{"formula": "ErNb₆Te₈", "sg": "R3̄", "xc": "ML-DFT-r2SCAN", "figure of merit ρ0λ [×10⁻¹⁶ Ω m²]": 54.7}